Compound & Symmetry & Functional & Remark & Result \\
\hline
La$_{0.7}$Sc$_{0.3}$O$_{1.5}$/GaAs interface & - & ML-r2SCAN with hybrid band edges & a learned potential made the glass; this method failed a lab check & conduction-band offset ΔE$_{c}$ (La$_{0.7}$Sc$_{0.3}$O$_{1.5}$ relative to GaAs) 2.0 eV \\
KAsO$_{3}$(01$\bar{1}$2) surface & R$\bar{3}$ & ML-r2SCAN+rVV10 & - & ionization potential (IP) 5.7 eV \\